Neural-network predictions for known or invented materials (not calculations).

ScAl$_3$(100) (Pm$\bar{3}$m) with an YAg(110) (Pm$\bar{3}$m) overlayer, coincidence cell 2 | ML-r2SCAN+rVV10 | work function of YAg minus that of ScAl$_3$: -0.92 eV
TaN(100) (Fm$\bar{3}$m) with a Sc$_3$InN(100) (Pm$\bar{3}$m) overlayer | ML-r2SCAN+rVV10 | work function of Sc$_3$InN minus that of TaN: 0.32 eV
Cmcm BaPd(111) on Pm-3m NiAl(110) | ML-r2SCAN+rVV10 | work function of BaPd minus that of NiAl: -2.20 eV
YPt$_2$(100) (Fd$\bar{3}$m) with a TaS$_2$(0001) (P6$_3$/mmc) overlayer | ML-r2SCAN+rVV10 | work function of TaS$_2$ minus that of YPt$_2$: 2.27 eV
Y$_5$Si$_3$(0001) (P6$_3$/mcm) with a Ti$_2$N(111) (P4$_2$/mnm) overlayer | ML-r2SCAN+rVV10 | work function of Ti$_2$N minus that of Y$_5$Si$_3$: 1.35 eV
WC(11$\bar{2}$0) (P$\bar{6}$m2) with a NbB(001) (Cmcm) overlayer | ML-r2SCAN+rVV10 | work function of NbB minus that of WC: -1.24 eV
MoP(10$\bar{1}$1) (P$\bar{6}$m2) with a B$_{13}$C$_2$(01$\bar{1}$2) (R$\bar{3}$m) overlayer | ML-r2SCAN+rVV10 | work function of B$_{13}$C$_2$ minus that of MoP: 0.69 eV
LaS(100) (Fm$\bar{3}$m) with a NbC(100) (Fm$\bar{3}$m) overlayer, coincidence cell 2 | ML-r2SCAN+rVV10 | work function of NbC minus that of LaS: 1.66 eV
Au(111) (Fm$\bar{3}$m) with a TiN(100) (Fm$\bar{3}$m) overlayer | ML-r2SCAN+rVV10 | work function of TiN minus that of Au: -2.41 eV
YGe$_3$(010) (Cmcm) with a Cd(0001) (P6$_3$/mmc) overlayer | ML-r2SCAN+rVV10 | work function of Cd minus that of YGe$_3$: 0.21 eV
MoSi$_2$(001) (I4/mmm) with a W$_2$B(101) (I4/mcm) overlayer | ML-r2SCAN+rVV10 | work function of W$_2$B minus that of MoSi$_2$: -0.21 eV
CoSi$_2$(111) (Fm$\bar{3}$m) with a Mo$_3$Si(111) (Pm$\bar{3}$n) overlayer | ML-r2SCAN+rVV10 | work function of Mo$_3$Si minus that of CoSi$_2$: -1.16 eV
Ti$_2$GaC(0001) (P6$_3$/mmc) with a TaO$_2$(110) (P4$_2$/mnm) overlayer | ML-r2SCAN+rVV10 | work function of TaO$_2$ minus that of Ti$_2$GaC: -0.68 eV
CoGe$_2$(201) (Cmce) with a Fe(110) (Im$\bar{3}$m) overlayer | ML-r2SCAN+rVV10 | work function of Fe minus that of CoGe$_2$: 0.21 eV
CuAu(001) (P4/mmm) with a MgCu$_2$(100) (Fd$\bar{3}$m) overlayer | ML-r2SCAN+rVV10 | work function of MgCu$_2$ minus that of CuAu: -0.21 eV
MoO$_2$(100) (P2$_1$/c) with a Nb$_{21}$S$_8$(110) (I4/m) overlayer | ML-r2SCAN+rVV10 | work function of Nb$_{21}$S$_8$ minus that of MoO$_2$: -0.65 eV
P-62m Pd2Si(0001) on I4/mmm TaNi2(110) | ML-r2SCAN+rVV10 | work function of Pd$_2$Si minus that of TaNi$_2$: -0.21 eV
P63/mmc Ta3AlC2(0001) on Cmcm TaB(010) | ML-r2SCAN+rVV10 | work function of Ta$_3$AlC$_2$ minus that of TaB: 0.44 eV
Mg(0001) (P6$_3$/mmc) with a Nb$_3$Sn(111) (Pm$\bar{3}$n) overlayer, coincidence cell 2 | ML-r2SCAN+rVV10 | work function of Nb$_3$Sn minus that of Mg: -0.06 eV
ZrB$_2$(10$\bar{1}$1) (P6/mmm) with a ThN(100) (Fm$\bar{3}$m) overlayer | ML-r2SCAN+rVV10 | work function of ThN minus that of ZrB$_2$: -1.71 eV
MoP(0001) (P$\bar{6}$m2) with a Pt(111) (Fm$\bar{3}$m) overlayer, coincidence cell 4 | ML-r2SCAN+rVV10 | work function of Pt minus that of MoP: 1.57 eV
I4/mmm WSi2(001) on R-3m Sb(0001) | ML-r2SCAN+rVV10 | work function of WSi$_2$ minus that of Sb: 0.37 eV
SmRh(100) (Pm$\bar{3}$m) with a Co$_2$AlSi$_2$(11$\bar{2}$0) (P$\bar{3}$m1) overlayer | ML-r2SCAN+rVV10 | work function of Co$_2$AlSi$_2$ minus that of SmRh: 0.70 eV
TaP(001) (I4$_1$md) with a MnPt(001) (P4/mmm) overlayer | ML-r2SCAN+rVV10 | work function of MnPt minus that of TaP: 0.27 eV
Cu(110) (Fm$\bar{3}$m) with a TiSb$_2$(101) (I4/mcm) overlayer, coincidence cell 2 | ML-r2SCAN+rVV10 | work function of TiSb$_2$ minus that of Cu: -0.21 eV
Zr(0001) (P6$_3$/mmc) with a NdZn(110) (Pm$\bar{3}$m) overlayer, coincidence cell 3 | ML-r2SCAN+rVV10 | work function of NdZn minus that of Zr: -0.99 eV
Cu(100) (Fm$\bar{3}$m) with a Sn(100) (I4$_1$/amd) overlayer, coincidence cell 3 | ML-r2SCAN+rVV10 | work function of Sn minus that of Cu: -0.50 eV
I41md NbP(001) on P63mc Ru7B3(10-10) | ML-r2SCAN+rVV10 | work function of NbP minus that of Ru$_7$B$_3$: -0.62 eV
P63/mmc Ti3Al(10-10) on Im-3m Mo(110) | ML-r2SCAN+rVV10 | work function of Ti$_3$Al minus that of Mo: -0.96 eV
MoP$_2$(111) (Cmc2$_1$) with a LaS(100) (Fm$\bar{3}$m) overlayer, coincidence cell 2 | ML-r2SCAN+rVV10 | work function of LaS minus that of MoP$_2$: -2.74 eV
Co$_2$MnSi(110) (Fm$\bar{3}$m) with an YPd$_3$(100) (Pm$\bar{3}$m) overlayer | ML-r2SCAN+rVV10 | work function of YPd$_3$ minus that of Co$_2$MnSi: 0.08 eV
Cmcm TiSi2(010) on P21/m MoTe2(001) | ML-r2SCAN+rVV10 | work function of TiSi$_2$ minus that of MoTe$_2$: -1.12 eV